crystal & method & remark & separation work [J/m²] \\
\hline
cubic ZrO$_{2}$(111)/NaRhO$_{2}$(10-14) interface & ML-r²SCAN+rVV10 & this method failed a lab check & 1.56 \\